| crystal | symmetry | functional | DFT+SOC formation energy [eV atom⁻¹] |
|---|---|---|---|
| TiCr2Hg2S6 | P4/mmm, no. 123 | ML-DFT-r2SCAN | -0.84 |